ML estimates for known or invented materials (not simulated directly).

## Sc2Ni2Bi3 (Cmcm)
ML-r2SCAN results
interband ε$_{2}$ at 1.5 eV: 24.7

## Na3Gd(ZrO3)3 (Ama2)
ML-r2SCAN results
phonon free energy at 1000 K: -256 meV atom⁻¹

## C3O2S2F4 (P21/c)
ML-r²SCAN+rVV10 shifted to the HSE06 gap results
index of refraction at 589 nm: 1.78

## Tc4H12C15 (P-1)
ML-r²SCAN+rVV10 shifted to the HSE06 gap results
constringence: 8.4